Machine-learning estimates, not calculations

Formula  Symmetry  System  Functional  Result
C  Fd-3m  nearest-neighbor pair of an extra, interstitial copper atom and gallium substituting for carbon  ML-predicted HSE06  pair binding energy at total charge 0 1.64 eV
monoclinic HfO2  -  Hf monovacancy and the Ba_Hf substitutional defect on neighbouring sites  ML-HSE06  binding energy (positive if they attract) (Ba_Hf(-2) + v_Hf(-4) → Ba_Hf–v_Hf(-6)) -0.52 eV